Estimated by a model fitted to DFT

crystal; symmetry; case; method; result
alpha-Al₂O₃; #167; hafnium–chromium defect pair (Hf_Al–Crᵢ); ML-predicted HSE; association energy (positive means attraction) for Hf_Al⁺¹ + Crᵢ⁺³ ⇌ (Hf_Al-Crᵢ)⁺⁴ -1.26 eV
ceria (CeO₂); #225; lutetium–rhenium defect pair (Lu_Ce–Re_Ce); estimated HSE; association energy (positive means attraction) for Fermi energy at mid-gap 0.7 eV